Estimated by a model fitted to DFT

[estimated r²SCAN+rVV10] Y2C(10-14)/Ru2Si(010) junction: work of separation per unit area = 3.09 J/m²
[estimated r²SCAN+rVV10] CaO2(001)/Zr3GeO8(001) junction: work of separation per unit area = 0.57 J/m²
[estimated r²SCAN+rVV10] Cu2GeTe3(010)/Fe3Al(100) junction: work of separation per unit area = 2.03 J/m²
[estimated r²SCAN+rVV10] Mo2N(001)/Fe3Si(110) junction: work of separation per unit area = 3.71 J/m²
[estimated r²SCAN+rVV10] I4/mcm Fe2B(101) on Pnma Sr2Sn(001) (remark: this method failed a lab check: work of separation): work of separation per unit area = 1.62 J/m²
[estimated r²SCAN+rVV10] Co2MnSn(100)/AuSn(10-11) junction: work of separation per unit area = 2.91 J/m²
[estimated r²SCAN+rVV10] P-62m TaN(10-10) on P-3m1 La2O3(0001) (remark: this method failed a lab check: work of separation): work of separation per unit area = 2.46 J/m²
[estimated r²SCAN+rVV10] R-3m BaSiF6(11-20) on I-42d CuAlS2(101): work of separation per unit area = 0.42 J/m²